ML-r²SCAN predicts that LaFe11Sn4 (space group R-3m) has a reflectance (650 nm) of 55 %.

ML-r²SCAN predicts that orthorhombic MgZrIn (space group Pnma, No. 62) has a reflectance (650 nm) of 51 %.

ML-r²SCAN predicts that Fe5CoRu2Rh4 (space group Cmmm) has a reflectance (650 nm) of 63 %.

ML-r²SCAN+rVV10 predicts that monoclinic Ba₂Sc₂Ge₂₆Bi₂Te₃Se₂ (space group C2/m, No. 12) has a reflectance (650 nm) of 45 %.

ML-r²SCAN predicts that tetragonal SrLaIn₆Ga₆Au₈ (space group I4̄2m, No. 121) has a reflectance (650 nm) of 67 %.

ML-r²SCAN gives tetragonal Ta₃Mn₄Al (space group P4/mmm, No. 123) a reflectance (650 nm) of 56 %.

ML-r²SCAN+rVV10 gives tetragonal Ca₂InBi₅ (space group I4/mmm, No. 139) a reflectance (650 nm) of 78 %.

ML-r²SCAN gives cubic AgNbRuRh (space group F4̄3m, No. 216) a reflectance (650 nm) of 58 %.

ML-r²SCAN gives rhombohedral Mg₄Si₆Ge₂Ir₃Rh₃ (space group R3̄m, No. 166) a reflectance (650 nm) of 50 %.

ML-r²SCAN gives Hf6SnP2Te3 (space group C2/m) a reflectance (650 nm) of 46 %.

ML-r²SCAN predicts that Y6Cu5 (space group Immm) has a reflectance (650 nm) of 56 %.

ML-r²SCAN predicts that tetragonal Rh₂ZnIn (space group P4/mmm, No. 123) has a reflectance (650 nm) of 52 %.

ML-r²SCAN+rVV10 predicts that orthorhombic ZnIn₃TeS₇ (space group Pmma, No. 51) has a reflectance (650 nm) of 26 %.

ML-r²SCAN gives Hf3Al2Cu21Sb6Pd8 (space group I4/mmm) a reflectance (650 nm) of 60 %.

ML-r²SCAN predicts that Y3Mg6Ru2Pt3Rh4 (space group Cmcm) has a reflectance (650 nm) of 62 %.

ML-r²SCAN predicts that Ta5Mn5Ni4Mo24 (space group Pmn21) has a reflectance (650 nm) of 63 %.

ML-r²SCAN predicts that orthorhombic CaLaBi₂ (space group Amm2, No. 38) has a reflectance (650 nm) of 42 %.

ML-r²SCAN predicts that Sc3B (space group P21/m) has a reflectance (650 nm) of 49 %.

ML-r²SCAN gives orthorhombic SrZnCu₁₀Ir₇ (space group Cmmm, No. 65) a reflectance (650 nm) of 63 %.

ML-r²SCAN predicts that SrIrSn2Si (space group I4mm) has a reflectance (650 nm) of 56 %.

ML-r²SCAN gives cubic Cu₂AgNi (space group Fm3̄m, No. 225) a reflectance (650 nm) of 66 %.

ML-r²SCAN gives cubic ZrCoIrIn (space group F4̄3m, No. 216) a reflectance (650 nm) of 43 %.

ML-r²SCAN+rVV10 gives LaLuTe3 (space group P4/mmm) a reflectance (650 nm) of 31 %.

ML-r²SCAN gives tetragonal La₃Nb₃Fe₂Co₃Ru (space group I4/mmm, No. 139) a reflectance (650 nm) of 58 %.

ML-r²SCAN gives tetragonal Ta₄NiRh (space group P4/mcc, No. 124) a reflectance (650 nm) of 60 %.

ML-r²SCAN gives tetragonal Ce₇Y₁₄Al₂Fe₆H₄₃ (space group I4/mmm, No. 139) a reflectance (650 nm) of 37 %.

ML-r²SCAN predicts that CaCu4C (space group P6/mmm) has a reflectance (650 nm) of 53 %.

ML-r²SCAN predicts that Sc2Cr4Ag3Sn3 (space group Fm-3m) has a reflectance (650 nm) of 49 %.

ML-r²SCAN gives tetragonal Sc₃GePb₄ (space group I4/mmm, No. 139) a reflectance (650 nm) of 63 %.

ML-r²SCAN gives tetragonal Sr₃Fe₂Si₃PdRh₆ (space group I4̄, No. 82) a reflectance (650 nm) of 53 %.

ML-r²SCAN predicts that orthorhombic NbRhNi₂ (space group Pmmn, No. 59) has a reflectance (650 nm) of 60 %.

ML-r²SCAN gives Sm2Mg5Ga5CoTc (space group P-3m1) a reflectance (650 nm) of 55 %.